Machine-learning estimates, not calculations

film of cubic LaMg (100) on hexagonal SrAs (10-10) / ML-r2SCAN+rVV10 (remark: this method failed a lab check: work of separation) / work of separation per unit area: 1.36 J/m2
film of bcc W (110) on tetragonal Nb4N5 (100) / ML-r2SCAN+rVV10 / work of separation per unit area: 3.18 J/m2
film of cubic RuS2 (100) on orthorhombic CaTiO3 (010) / ML-r2SCAN+rVV10 / work of separation per unit area: 0.85 J/m2
film of hexagonal BeO (10-10) on orthorhombic BiInO3 (110) / ML-r2SCAN+rVV10 / work of separation per unit area: 0.9 J/m2
Pm-3m TiIr3(100) on P-6m2 WC(10-11) / ML-r2SCAN+rVV10 / work of separation per unit area: 5.43 J/m2
film of stannite Ag2ZnSnS4 (001) on perovskite YScO3 (100) / ML-r2SCAN+rVV10 / work of separation per unit area: 0.64 J/m2
film of cubic Yb (100) on bcc W (111) / ML-r2SCAN+rVV10 / work of separation per unit area: 2.75 J/m2
film of orthorhombic Zr3AlN (010) on orthorhombic Pd3S (001) / ML-r2SCAN+rVV10 / work of separation per unit area: 4.38 J/m2
film of tetragonal TiSb2 (112) on zircon-type TaBO4 (100) / ML-r2SCAN+rVV10 (remark: this method failed a lab check: work of separation) / work of separation per unit area: 1.51 J/m2
film of B2 TiRe (100) on tetragonal SnO2 (100) / ML-r2SCAN+rVV10 (remark: this method failed a lab check: work of separation) / work of separation per unit area: 4.25 J/m2
film of cubic Ir (100) on spinel ZnCr2O4 (100) / ML-r2SCAN+rVV10 (remark: this method failed a lab check: work of separation) / work of separation per unit area: 2.52 J/m2
film of hexagonal LiPd (10-10) on trigonal NiTe2 (0001) / ML-r2SCAN+rVV10 / work of separation per unit area: 1.84 J/m2
Re (0001)/TiSi2 (001) (C54 type) / ML-r2SCAN+rVV10 (remark: this method has passed no lab check, and failed one on pairs that react) / interface separation energy: 4.31 J/m2
film of rhombohedral RbSmS2 (10-11) on cubic Rb2O (110) / ML-r2SCAN+rVV10 / work of separation per unit area: 0.7 J/m2
film of tetragonal Nb4N5 (100) on hexagonal Nb4AlC3 (0001) / ML-r2SCAN+rVV10 / work of separation per unit area: 3.48 J/m2
film of hexagonal ZrB2 (0001) on rhombohedral RbLaO2 (10-14) / ML-r2SCAN+rVV10 (remark: this method failed a lab check: work of separation) / work of separation per unit area: 0.77 J/m2
film of fcc Au (111) on D0a TaNi3 (100) / ML-r2SCAN+rVV10 / work of separation per unit area: 3.53 J/m2
film of tetragonal PaAs2 (001) on β-YSF (10-10) / ML-r2SCAN+rVV10 (remark: this method failed a lab check: work of separation) / work of separation per unit area: 0.59 J/m2
film of trigonal V6C5 (0001) on fcc Cu (100) / ML-r2SCAN+rVV10 / work of separation per unit area: 4.02 J/m2
film of delafossite PtCoO2 (0001) on cubic TbHg (110) / ML-r2SCAN+rVV10 / work of separation per unit area: 5.02 J/m2
Pm-3m FeNi3(110) on P63/mmc PdTe(10-10) / ML-r2SCAN+rVV10 / work of separation per unit area: 2.46 J/m2
film of orthorhombic SiS2 (110) on antiperovskite K3OI (100) / ML-r2SCAN+rVV10 / work of separation per unit area: 0.44 J/m2
film of cubic Sr3SnO (100) on WC-type MoP (10-10) / ML-r2SCAN+rVV10 / work of separation per unit area: 2.19 J/m2
film of α2-Ti3Al (10-10) on cubic AuZn (110) / ML-r2SCAN+rVV10 / work of separation per unit area: 3.34 J/m2
film of CsCl-type TlCl (110) on tetragonal AgLaOS (001) / ML-r2SCAN+rVV10 / work of separation per unit area: 0.83 J/m2
Pm-3m SrTl(100) on I4122 CdAs2(100) / ML-r2SCAN+rVV10 (remark: this method failed a lab check: work of separation) / work of separation per unit area: 1.63 J/m2
P63/mmc Cd(0001) on P63/mmc BaAgP(0001) / ML-r2SCAN+rVV10 (remark: this method failed a lab check: work of separation) / work of separation per unit area: 0.63 J/m2
Fm-3m TaN(100) on P4/nmm ThOTe(001) / ML-r2SCAN+rVV10 (remark: this method failed a lab check: work of separation) / work of separation per unit area: 0.78 J/m2
film of cubic LaS (100) on rock-salt CdO (100) / ML-r2SCAN+rVV10 (remark: this method failed a lab check: work of separation) / work of separation per unit area: 1.83 J/m2
film of hexagonal Co (0001) on rhombohedral NaInSe2 (10-14) / ML-r2SCAN+rVV10 (remark: this method failed a lab check: work of separation) / work of separation per unit area: 1.41 J/m2
Cmcm CrB(010) on Fm-3m Al(111) / ML-r2SCAN+rVV10 / work of separation per unit area: 4.31 J/m2
film of tetragonal Ti3Ge (110) on monoclinic ZnWO4 (010) / ML-r2SCAN+rVV10 (remark: this method failed a lab check: work of separation) / work of separation per unit area: 2.15 J/m2